Formula; Theory; Remark; Gate threshold voltage shift [V]
amorphous SiO2/HfO2 with an oxide layer of 75% Mo and 25% Pa; ML-r2SCAN; "a learned potential made the glass; this method failed a lab check; the HfO2 is largely crystalline"; -0.256
a-SiO2/a-HfO2 heterostructure with a ternary oxide interlayer of 75 cation% Sn and 25 cation% V; ML-r2SCAN; "a learned potential made the glass; this method failed a lab check; the HfO2 is largely crystalline"; -0.080
a-SiO2/a-HfO2 heterostructure with a ternary oxide interlayer of 50 cation% Ta and 50 cation% Sm at a cation sheet density of 3.6×10¹⁴ cm⁻²; ML-r2SCAN; "a learned potential made the glass; this method failed a lab check; the HfO2 is largely crystalline"; -0.245
a-SiO2/a-HfO2 heterostructure with a ternary oxide interlayer of 50 cation% Be and 50 cation% Nb; ML-r2SCAN; "a learned potential made the glass; this method failed a lab check; the HfO2 is largely crystalline"; -0.029
a-SiO2/a-HfO2 heterostructure with a ternary oxide interlayer of 75 cation% Nd and 25 cation% Ta; ML-r2SCAN; "a learned potential made the glass; this method failed a lab check; the HfO2 is largely crystalline"; -0.426
a-SiO2/a-HfO2 heterostructure with a ternary oxide interlayer of 75 cation% Cs and 25 cation% Sr; ML-r2SCAN; "a learned potential made the glass; this method failed a lab check; the HfO2 is largely crystalline"; -2.056
a-SiO2/a-HfO2 heterostructure with a ternary oxide interlayer of 75 cation% Sc and 25 cation% Sr; ML-r2SCAN; "a learned potential made the glass; this method failed a lab check; the HfO2 is largely crystalline"; -0.453
amorphous SiO2/HfO2 interface with 3.6×10¹⁴ strontium atoms per cm² added as an oxide layer; ML-r2SCAN; "a learned potential made the glass; this method failed a lab check; the HfO2 is largely crystalline"; -1.148
a-SiO2/a-HfO2 heterostructure with a ternary oxide interlayer of 75 cation% Gd and 25 cation% Sr; ML-r2SCAN; "a learned potential made the glass; this method failed a lab check; the HfO2 is largely crystalline"; -0.671
a-SiO2/a-HfO2 heterostructure with a ternary oxide interlayer of 50 cation% Mg and 50 cation% Sm; ML-r2SCAN; "a learned potential made the glass; this method failed a lab check; the HfO2 is largely crystalline"; -0.430
amorphous SiO2/HfO2 with an oxide layer of 50% Nb and 50% Sr; ML-r2SCAN; "a learned potential made the glass; this method failed a lab check; the HfO2 is largely crystalline"; -0.678
a-SiO2/a-HfO2 heterostructure with a ternary oxide interlayer of 50 cation% Ra and 50 cation% La at a cation sheet density of 10.9×10¹⁴ cm⁻²; ML-r2SCAN; "a learned potential made the glass; this method failed a lab check; the HfO2 is largely crystalline"; -0.915